Machine-learning estimates for possibly hypothetical materials (not first-principles results):

Ca<sub>3</sub>AlO<sub>3</sub>As (P-1, triclinic)
functional: ML-DFT-r2SCAN
zero-point energy correction: 56 meV per atom

SnCu<sub>3</sub>In<sub>6</sub>Ti<sub>2</sub>O<sub>18</sub> (P-1, triclinic)
functional: ML-DFT-r2SCAN
zero-point energy correction: 64 meV per atom

KCrTe<sub>2</sub>O<sub>8</sub> (P-3, trigonal)
functional: ML-r2SCAN+U
zero-point energy correction: 69 meV per atom

CrFe<sub>2</sub>N<sub>3</sub> (P-1, triclinic)
functional: ML-DFT-r2SCAN
zero-point energy correction: 69 meV per atom

Bi<sub>2</sub>SiTe<sub>4</sub> (R-3m, rhombohedral)
functional: ML-DFT-r2SCAN
zero-point energy correction: 17 meV per atom

Rh<sub>3</sub>Ti (Pm-3m, cubic)
functional: ML-DFT-r2SCAN
zero-point energy correction: 32 meV per atom

Rb<sub>3</sub>AsS<sub>3</sub> (P2<sub>1</sub>3, cubic)
functional: ML-r2SCAN+rVV10
zero-point energy correction: 25 meV per atom

Li4Tl6V4As6H10O35 (C2/c)
functional: ML-DFT-r2SCAN
zero-point energy correction: 105 meV per atom

Ag6Au5 (Pnnm)
functional: ML-DFT-r2SCAN
zero-point energy correction: 17 meV per atom

WMg<sub>6</sub>Ba<sub>2</sub>O<sub>11</sub> (P6<sub>3</sub>/mmc, hexagonal)
functional: ML-DFT-r2SCAN
zero-point energy correction: 67 meV per atom

BiLi<sub>8</sub>Na<sub>3</sub>O<sub>9</sub> (P2<sub>1</sub>3, cubic)
functional: ML-DFT-r2SCAN
zero-point energy correction: 67 meV per atom

C<sub>8</sub>H<sub>10</sub>N<sub>2</sub>O<sub>4</sub> (P-1, triclinic)
functional: ML-r2SCAN+rVV10
zero-point energy correction: 209 meV per atom

CoCdP<sub>4</sub>O<sub>12</sub> (C2/c, monoclinic)
functional: ML-r2SCAN+U
zero-point energy correction: 95 meV per atom

GaSiF<sub>6</sub> (P-1, triclinic)
functional: ML-r2SCAN+U
zero-point energy correction: 67 meV per atom

Th<sub>2</sub>ZnO<sub>5</sub> (Cmcm, orthorhombic)
functional: ML-DFT-r2SCAN
zero-point energy correction: 54 meV per atom

Hf<sub>2</sub>Se (dihafnium selenide) (P6<sub>3</sub>/mmc, hexagonal)
functional: ML-DFT-r2SCAN
zero-point energy correction: 26 meV per atom

Sc2MnCrO6 (P21/c)
functional: ML-r2SCAN+U
zero-point energy correction: 71 meV per atom

IrCaKH<sub>6</sub> (F-43m, cubic)
functional: ML-DFT-r2SCAN
zero-point energy correction: 149 meV per atom

GaMg<sub>2</sub>AgS<sub>4</sub> (I-42m, tetragonal)
functional: ML-DFT-r2SCAN
zero-point energy correction: 41 meV per atom

Sb<sub>2</sub>SiS<sub>6</sub> (P-1, triclinic)
functional: ML-DFT-r2SCAN
zero-point energy correction: 41 meV per atom

Zr2Co3Cu2Ge5 (P4/mmm)
functional: ML-DFT-r2SCAN
zero-point energy correction: 34 meV per atom

ZrNiTeO<sub>6</sub> (P-31c, trigonal)
functional: ML-r2SCAN+U
zero-point energy correction: 70 meV per atom

double perovskite HfMgLa<sub>2</sub>O<sub>6</sub>
functional: ML-DFT-r2SCAN
zero-point energy correction: 58 meV per atom

BaNa<sub>2</sub>SiS<sub>4</sub> (I-42m, tetragonal)
functional: ML-r2SCAN+rVV10
zero-point energy correction: 39 meV per atom